We used a machine-learned model to estimate what the named method would give for every value below; these are not calculations or measurements. Some random noise has been added.

Within surrogate HSE06, the pair binding energy (neutral defects, isolated defects minus complex) for the Co_i–Zn_i complex in molybdenite (molybdenum(IV) sulfide) (P6_3/mmc, hexagonal) comes to 1.0 eV.
Surrogate HSE06 predicts the E_bind for neutral pair from neutral constituents (positive means attraction) for the complex formed by a Sb dopant on a Ga site and a Mn dopant on a Zn site in IGZO (InGaZnO₄) (P2/m, ordered mixed crystal) to be about 0.6 eV.
As for Ru_i-S_Ge in α-germanium, the binding energy for neutral pair from neutral constituents (positive means attraction) with surrogate HSE06 comes out at about 1.9 eV.
For a system consisting of the Pb(111)-on-baddeleyite-type ZrO₂(1̄11) interface carrying 2.3 atoms/nm² of N (remark: not checked against measurements), the surrogate r2SCAN work of separation after relaxation is about 0.5 J/m².
Applied to an interstitial vanadium atom at an interface site in the Pd (fcc)/SiGe(001) stack (remark: an idealized interface), surrogate r2SCAN gives the segregation energy (energy change on moving the dopant from inside the semiconductor to its most stable interface site) as -1.5 eV.
In surrogate HSE06, the binding energy (neutral pair from neutral constituents, energy cost of separating the pair) associated with the C–Al complex (C(i)–Al(i)) in zincblende SiGe (compositionally ordered alloy) is 1.92 eV.
In this work, the total binding energy for a single NSb3V defect in diamond-cubic Ge (remark: all defects neutral) at the surrogate HSE06 level is 6.5 eV.
We consider interstitial Fe next to interstitial H in zinc-blende AlAs (F-43m), for which the surrogate HSE06 binding energy (positive if they attract) (between neutral defects) is 2.62 eV.
When a layer of Cu(001) on a substrate of 4H-type SiC(112̄0) with 13.1 H atoms per square nanometre sandwiched between them (remark: this method failed its lab check) is treated with surrogate r2SCAN+rVV10, the relaxed separation work is about 0.78 J/m².
We report the surrogate r2SCAN segregation energy (dopant energy at the best interface site minus that inside the semiconductor) for a single Te atom replacing Si at the Si(001) face beneath a layer of VN (rock salt) (remark: an idealized interface) as -3.0 eV.
The surrogate HSE06 value of the binding energy of the complex (neutral pair from neutral constituents, positive means attraction) for the Ti_i–Li_i center in silicon-I is 1.15 eV.
At the surrogate r2SCAN+rVV10 level, the work of separation (relaxed, with the impurity staying on whichever surface gives the lower energy) for the Ca(111)/Ti-terminated Ti₂AlC(0001) stack with F impurities at 1.2e15 cm⁻² between the layers (remark: this method has passed no lab check, and failed one on pairs that react) is 1.03 J/m².
Note that the surrogate HSE06 binding energy for neutral pair from neutral constituents (> 0 is attractive) for Au on Al's site next to C on O's site in rhombohedral LaAlO3 (R-3c) is 2.14 eV.
